ML estimates for real and hypothetical materials

Au₅Rh₆Sb [Immm, No. 71]
functional: ML-r2SCAN
σ_abs/V for a small spherical nanoparticle in water at λ = 400–700 nm: 16.8 μm²/μm³

Pd2RuSe2 [Ibam]
functional: ML-r2SCAN
σ_abs/V for a small spherical nanoparticle in water at λ = 400–700 nm: 13.2 μm²/μm³

Ni₂Hf₃Si₃ [Cmcm, No. 63]
functional: ML-r2SCAN
σ_abs/V for a small spherical nanoparticle in water at λ = 400–700 nm: 13.9 μm²/μm³

Li7Sn2 [P-3m1]
functional: ML-r2SCAN
σ_abs/V for a small spherical nanoparticle in water at λ = 400–700 nm: 14.4 μm²/μm³

Y₈In₃Si₂Te₂Au₅ [P4̄3m, No. 215]
functional: ML-r2SCAN
σ_abs/V for a small spherical nanoparticle in water at λ = 400–700 nm: 15.3 μm²/μm³

Sc₈YSiI₉Br₂N₂ [C2/m, No. 12]
functional: ML-r2SCAN
σ_abs/V for a small spherical nanoparticle in water at λ = 400–700 nm: 11.6 μm²/μm³

Mn₂Th₂Hf₆Se₁₄S [R3̄, No. 148]
functional: ML-r2SCAN
σ_abs/V for a small spherical nanoparticle in water at λ = 400–700 nm: 7.93 μm²/μm³

Y3Rh4Si4 [Fmm2]
functional: ML-r2SCAN
σ_abs/V for a small spherical nanoparticle in water at λ = 400–700 nm: 18.1 μm²/μm³

YIn₃TeMo₂ [I4/mmm, No. 139]
functional: ML-r2SCAN
σ_abs/V for a small spherical nanoparticle in water at λ = 400–700 nm: 11.3 μm²/μm³

AuCr₃ [Cmmm, No. 65]
functional: ML-r2SCAN
σ_abs/V for a small spherical nanoparticle in water at λ = 400–700 nm: 10.6 μm²/μm³

IrSmSb [Pnma, No. 62]
functional: ML-r2SCAN
σ_abs/V for a small spherical nanoparticle in water at λ = 400–700 nm: 13.6 μm²/μm³

Ca₇LaGe₁₆Rh₁₆ [C2/m, No. 12]
functional: ML-r2SCAN
σ_abs/V for a small spherical nanoparticle in water at λ = 400–700 nm: 17.3 μm²/μm³

Mn₁₄TaZr [Cmmm, No. 65]
functional: ML-r2SCAN
σ_abs/V for a small spherical nanoparticle in water at λ = 400–700 nm: 13.4 μm²/μm³

CaPt2 [P6/mmm]
functional: ML-r2SCAN
σ_abs/V for a small spherical nanoparticle in water at λ = 400–700 nm: 14.8 μm²/μm³

Ca4RhH [F-43m]
functional: ML-r2SCAN
σ_abs/V for a small spherical nanoparticle in water at λ = 400–700 nm: 33.7 μm²/μm³

Ta₃GeC [Cmcm, No. 63]
functional: ML-r2SCAN
σ_abs/V for a small spherical nanoparticle in water at λ = 400–700 nm: 13.7 μm²/μm³

ZnPt₄AlCa₂ [R3̄m, No. 166]
functional: ML-r2SCAN
σ_abs/V for a small spherical nanoparticle in water at λ = 400–700 nm: 23.1 μm²/μm³

ordered Hf₀.₅Zr₄.₅Al [P4/mmm, No. 123]
functional: ML-r2SCAN
σ_abs/V for a small spherical nanoparticle in water at λ = 400–700 nm: 14.0 μm²/μm³

Al₃Nb₃C [Fd3̄m, No. 227]
functional: ML-r2SCAN
σ_abs/V for a small spherical nanoparticle in water at λ = 400–700 nm: 12.3 μm²/μm³

Rh₇Sn₆Ti₃Lu [Pm, No. 6]
functional: ML-r2SCAN
σ_abs/V for a small spherical nanoparticle in water at λ = 400–700 nm: 11.6 μm²/μm³

CoIr₅Sc₄ [P4/mmm, No. 123]
functional: ML-r2SCAN
σ_abs/V for a small spherical nanoparticle in water at λ = 400–700 nm: 16.2 μm²/μm³

Ru₃SiC [Cmcm, No. 63]
functional: ML-r2SCAN
σ_abs/V for a small spherical nanoparticle in water at λ = 400–700 nm: 10.6 μm²/μm³

RuAl14Si [P212121]
functional: ML-r2SCAN
σ_abs/V for a small spherical nanoparticle in water at λ = 400–700 nm: 6.23 μm²/μm³

NbCo₄Sc₃ [R3̄m, No. 166]
functional: ML-r2SCAN
σ_abs/V for a small spherical nanoparticle in water at λ = 400–700 nm: 9.9 μm²/μm³

MgScY₂ [Imm2, No. 44]
functional: ML-r2SCAN
σ_abs/V for a small spherical nanoparticle in water at λ = 400–700 nm: 21.2 μm²/μm³

Pd₆Ti₅Ca [P2₁/m, No. 11]
functional: ML-r2SCAN
σ_abs/V for a small spherical nanoparticle in water at λ = 400–700 nm: 18.2 μm²/μm³

Pt₂Pd₂Ni [R3̄m, No. 166]
functional: ML-r2SCAN
σ_abs/V for a small spherical nanoparticle in water at λ = 400–700 nm: 14.0 μm²/μm³

Nb5Se2S2 [C2/m]
functional: ML-r2SCAN
σ_abs/V for a small spherical nanoparticle in water at λ = 400–700 nm: 15.0 μm²/μm³

Ni₂Y₄SGe₄ [C2/m, No. 12]
functional: ML-r2SCAN
σ_abs/V for a small spherical nanoparticle in water at λ = 400–700 nm: 15.1 μm²/μm³

Ba3Sr3Ga3RhAu2 [Amm2]
functional: ML-r2SCAN
σ_abs/V for a small spherical nanoparticle in water at λ = 400–700 nm: 27.7 μm²/μm³

ZnFe₄Rh₅ [Pmmm, No. 47]
functional: ML-r2SCAN
σ_abs/V for a small spherical nanoparticle in water at λ = 400–700 nm: 9.4 μm²/μm³

Pd₃Ag₁₁Ga₂ScLa₂ [C2/m, No. 12]
functional: ML-r2SCAN
σ_abs/V for a small spherical nanoparticle in water at λ = 400–700 nm: 23.5 μm²/μm³